Compound; Symmetry; System; Theory; Remark; Result
β-(Al₀.₃₇₅Ga₀.₆₂₅)₂O₃/β-Al₀.₇₅In₀.₅Ga₀.₇₅O₃ heterojunction, coherently strained to (001)-oriented β-Al₁.₅In₀.₂₅Ga₀.₂₅O₃; -; -; an ML model of a dielectric-dependent hybrid + SOC; this method failed a lab check; VBO (first layer relative to the second layer) -0.26 eV
H₄₀Mo₈S₈SiTe₄Ti; #2; -; ML-r²SCAN+rVV10; -; bulk modulus 17.8 GPa
Fd-3m ZrW2(111) on R-3m SmSI(0001); -; -; ML-r²SCAN+rVV10 with HSE06 band edges; "this method failed a lab check; 4f levels left out"; electron Schottky barrier 0.43 eV
C₂Mo₂TiZn; #194; -; ML-r²SCAN; -; bulk modulus 222 GPa
monolayer SnO on Au(110); -; -; ML-r²SCAN+rVV10 with HSE06 band edges; this method failed a lab check; electron Schottky barrier 1.60 eV
body-centered cubic tantalum; -; dilute Sn impurity; ML-r²SCAN; -; impurity solution energy relative to its pure element -0.36 eV
Sr3La3Sc6Sb8; P21/m; -; ML-r²SCAN; -; rigidity modulus 30.9 GPa
Ag₈F₆O₁₅S₄Si₉; #1; -; ML-r²SCAN; -; bulk modulus 29.4 GPa
AsInPt₅; #123; -; ML-r²SCAN; -; resistivity ρ at 300 K 17.5 micro-ohm cm
Al₃H₁₂IrRuY₂; #36; -; ML-r²SCAN; -; predicted electronic band gap 1.83 eV
C₂ClGeN₂Rb; #139; -; ML-HSE; -; predicted electronic band gap 3.42 eV
Ba4Ni4HgGe5; Pm-3n; -; ML-r²SCAN; -; resistivity ρ at 300 K 89 micro-ohm cm
CoLa₂Pt₃; #166; -; ML-r²SCAN; -; bulk modulus 133 GPa
amorphous S75Sc25 oxide; -; -; ML-r²SCAN; a learned potential made the glass; formation energy -2.46 eV/atom
CoSi₂(110)/single-layer GaS contact; -; -; ML-r²SCAN+rVV10 with HSE06 band edges; this method failed a lab check; electron Schottky barrier 0.76 eV
C₄TiZr₃; #221; -; ML-r²SCAN; -; bulk modulus 235 GPa
Ru(112̄0)/single-layer PtTe₂ contact; -; -; ML-r²SCAN+rVV10; -; work of separation without relaxation 3.17 J m⁻²
Al₀.₈₇₅Ga₀.₁₂₅As₀.₀₆₂₅Sb₀.₉₃₇₅/InAs heterojunction, coherently strained to (001)-oriented GaSb; -; -; ML-HSE06 + SOC; this method failed a lab check; VBO (first layer relative to the second layer) 0.21 eV
PdGe(111) (Pnma)/SnO₂(110) (P4₂/mnm), coincidence cell 3; -; -; ML-r²SCAN+rVV10; this method failed a lab check; W_sep 1.46 J m⁻²
amorphous Hf79Y13Co8 oxide; -; -; ML-r²SCAN; a learned potential made the glass; low-frequency dielectric constant 19.2
Ni(111)/TiN(001) interface; -; -; ML-r²SCAN+rVV10; this method failed a lab check; W_sep 2.74 J m⁻²
ZnAg₆H₂₄C₂₂S₂N₁₄; #2; -; ML-r²SCAN+rVV10; -; effective mass (holes) 5.0 m_e
Al₃Sc₂Zn (131); #69; -; ML-r²SCAN; -; γ_surf 1.41 J m⁻²
Cr₂DyFe₂Ge (104); #123; -; ML-r²SCAN; -; E_ads(O) from r2SCAN -2.33 eV
Te-Hf-O glass (cation ratio Te:Hf = 90:10); -; -; ML-r²SCAN+rVV10; a learned potential made the glass; Young's modulus (Y) 49.4 GPa
VNbF6; P-1; (1-23) surface, from the bulk band edges; ML-r²SCAN+U; -; ionisation energy 4.77 eV
LaAl₀.₇₅Sc₀.₂₅O₃/PbZr₀.₂₅Ge₀.₇₅O₃ heterojunction, coherently strained to (001)-oriented PrScO₃; -; -; an ML model of a dielectric-dependent hybrid + SOC; this method failed a lab check; VBO (first layer relative to the second layer) -0.80 eV
CdCo₃FeMn₃S₁₆; #10; -; ML-HSE; -; predicted electronic band gap 0.00 eV
C₁₀H₈I₂N₂Pd (110); #15; -; ML-r²SCAN; -; γ_surf 0.04 J m⁻²
Co(0001)/BeAl₂O₄(101) interface; -; -; ML-r²SCAN+rVV10 with HSE06 band edges; -; electron Schottky barrier 4.60 eV
strontium molybdate; #14; -; ML-r²SCAN+U; -; bulk modulus 55 GPa
Sr4Pr4Sc3AlO16; P1; -; ML-rev-vdW-DF2; 4f levels left out; predicted electronic band gap 3.89 eV